Surrogate-model predictions

At the ML-estimated r2SCAN+rVV10 level, R-3m PdCoO2(01-12) with a Fm-3m Ni(111) overlayer shows a work of separation of 2.7 J/m². At the ML-estimated r2SCAN+rVV10 level, P-6m2 MoP(10-11) with a P63/mmc Nb2GaC(0001) overlayer shows a work of separation of 4.5 J/m². According to ML-estimated r2SCAN+rVV10, F-43m AlSb(110) with an Im-3m Fe(110) overlayer (remark: this method failed a lab check: work of separation) has a work of separation of 2.2 J/m². According to ML-estimated r2SCAN+rVV10, Cmcm Gd3NbO7(010) with a Pnma TiSi(110) overlayer (remark: this method failed a lab check: work of separation) has a work of separation of 1.1 J/m². At the ML-estimated r2SCAN+rVV10 level, P-3m1 SrZn2P2(10-11) with a P63/mmc Ti3AlC2(0001) overlayer (remark: this method failed a lab check: work of separation) shows a work of separation of 2.2 J/m². At the ML-estimated r2SCAN+rVV10 level, P-3m1 CaCd2P2(0001) with a Fm-3m CsH(100) overlayer shows a work of separation of 0.6 J/m². At the ML-estimated r2SCAN+rVV10 level, Cmcm ZrSi2(021) with a Fd-3m HfMo2(110) overlayer shows a work of separation of 3.9 J/m². According to ML-estimated r2SCAN+rVV10, Pnma GeSe(100) on Fm-3m NaI(100) has a work of separation of 0.3 J/m². At the ML-estimated r2SCAN+rVV10 level, Pbam PbZrO3(001) on R-3m CuGaO2(01-12) shows a work of separation of 1.7 J/m². According to ML-estimated r2SCAN+rVV10, Pm-3m MgPd(110) with a P63/mmc Mg(10-10) overlayer has a work of separation of 1.9 J/m². According to ML-estimated r2SCAN+rVV10, P4/mmm TiAl(110) with an Im-3m V(100) overlayer has a work of separation of 3.7 J/m². According to ML-estimated r2SCAN+rVV10, Pnma Sn2S3(001) with a Cmc21 Ag5SbS4(110) overlayer has a work of separation of 0.4 J/m².